Surrogate-model predictions

Q: What does estimated r2SCAN+rVV10 give for trigonal erbium oxyselenide (0001) covered by hexagonal nickel antimonide (0001) (remark: this method failed a lab check: work of separation)?
A: The W_sep is 2.31 J/m2.

Q: What does estimated r2SCAN+rVV10 give for cubic scandium dodecaboride (110) covered by hexagonal pentatitanium trisilicide (10-10)?
A: The W_sep is 5.2 J/m2.

Q: What does estimated r2SCAN+rVV10 give for CsCl-type SmRh (100) covered by D03 LaMg3 (110)?
A: The W_sep is 3.04 J/m2.

Task: estimate the estimated r2SCAN+rVV10 result for potassium (110) in contact with FeB-type titanium monosilicide (110) (remark: this method has passed no lab check, and failed one on pairs that react).
Answer: W_sep 0.94 J/m2

Q: What does estimated r2SCAN+rVV10 give for P63/mmc Nb2GaC(0001) on P42/nmc ZrO2(101) (remark: this method failed a lab check: work of separation)?
A: The W_sep is 2.17 J/m2.

Task: estimate the estimated r2SCAN+rVV10 result for P6/mmm YB2(11-20) on Pa-3 CoS2(100).
Answer: W_sep 3.02 J/m2

Task: estimate the estimated r2SCAN+rVV10 result for tetragonal hafnium oxide (100) covered by η′-Cu6Sn5 (100) (remark: this method failed a lab check: work of separation).
Answer: W_sep 0.89 J/m2

Q: What does estimated r2SCAN+rVV10 give for hexagonal niobium disilicide (10-11) covered by tetragonal PdHg (101)?
A: The W_sep is 2.61 J/m2.

Q: What does estimated r2SCAN+rVV10 give for C2/m As2Te3(001) on Cmcm CaSO4(100)?
A: The W_sep is 0.23 J/m2.

Q: What does estimated r2SCAN+rVV10 give for I4/mcm CoSn2(101) on Fm-3m LiI(100) (remark: this method failed a lab check: work of separation)?
A: The W_sep is 0.25 J/m2.

Task: estimate the estimated r2SCAN+rVV10 result for P-3m1 PtTe2(0001) on Fd-3m HfW2(111).
Answer: W_sep 2.59 J/m2

Q: What does estimated r2SCAN+rVV10 give for orthorhombic indium vanadate (010) covered by orthorhombic AlO2H (100)?
A: The W_sep is 0.57 J/m2.

Task: estimate the estimated r2SCAN+rVV10 result for β′-TaRu (110) covered by AlB2-type yttrium disilicide (10-10).
Answer: W_sep 3.52 J/m2

Q: What does estimated r2SCAN+rVV10 give for F-43m BN(110) on R-3c AlF3(01-12)?
A: The W_sep is 0.59 J/m2.

Q: What does estimated r2SCAN+rVV10 give for rhombohedral SrSn2As2 (0001) covered by cubic Nb3Pt (100)?
A: The W_sep is 2.17 J/m2.

Task: estimate the estimated r2SCAN+rVV10 result for rhombohedral RbSmSe2 (0001) covered by fcc rhodium (111) (remark: this method failed a lab check: work of separation).
Answer: W_sep 0.53 J/m2